Estimates for ideal, clean interfaces

crystal & functional & work of separation per unit area [J m-2] \\
\hline
Pt(110) (Fm$\bar{3}$m) on top of Sc$_2$C(01$\bar{1}$1) (P$\bar{3}$m1) & estimated r²SCAN+rVV10 & 4.36 \\